Machine-learning estimates, not calculations

| Crystal | Case | Theory | Binding energy of the complex (neutral pair from neutral constituents, positive means attraction) [eV] |
|---|---|---|---|
| monoclinic hafnium oxide | Cu-for-Hf substitution adjacent to a Hf vacancy (CuHf–VHf) | surrogate HSE06 | 1.24 |